Surrogate-model predictions

4H-silicon carbide (#186), vacancy–phosphorus complex (V_Si–P_C); ML-HSE06 (remark: shallow levels aren't counted); transition level below conduction band (-1/-2): 0.75 eV
monoclinic HfO2 (P21/c), Be on Hf's site next to Lu on Hf's site; ML-estimated HSE06 (remark: shallow levels aren't counted); transition level below conduction band (+1/0): 5.08 eV
InGaZnO4 (IGZO) (#10), indium–iron complex (In_i–Fe_Zn), ordered arrangement of the alloy atoms; ML-estimated HSE06 (remark: shallow levels aren't counted); transition level below conduction band (+4/+3): 2.6 eV
zinc-blende SiGe, chromium–boron complex (Cr_i–B_Ge), ordered arrangement of the alloy atoms; surrogate HSE06 (remark: shallow levels aren't counted); transition level below conduction band (+1/0): 0.71 eV
wurtzite aluminum nitride (#186), lanthanum–arsenic complex (La_Al–As_N); ML-estimated HSE06 (remark: shallow levels aren't counted); transition level below conduction band (+4/+3): 5.24 eV
β-gallium(III) oxide, vanadium interstitial defect neighboring indium at the gallium position; ML-HSE06 (remark: shallow levels aren't counted); transition level below conduction band (+1/0): 0.28 eV
baddeleyite (zirconium dioxide), magnesium–indium complex (Mg_Zr–In_Zr); estimated HSE06 (remark: shallow levels aren't counted); transition level below conduction band (+2/+1): 4.94 eV
HfZrO4 (HZO) (#7), vacancy–iron complex (V_Hf–Fe_Zr), ordered arrangement of the alloy atoms; surrogate HSE06 (remark: shallow levels aren't counted); transition level below conduction band (-5/-6): 1.73 eV
antiferrodistortive STO, tin–beryllium complex (Sn_Sr–Be_Sr); ML-estimated HSE06 (remark: shallow levels aren't counted); transition level below conduction band (+3/+2): 3 eV
rutile titania, manganese–molybdenum complex (Mn_i–Mo_Ti); ML-estimated HSE06 (remark: shallow levels aren't counted); transition level below conduction band (+6/+5): 2.48 eV
wurtzite gallium(III) nitride, tellurium–iron complex (Te_N–Fe_Ga); ML-estimated HSE06 (remark: shallow levels aren't counted); transition level below conduction band (+2/+1): 2.47 eV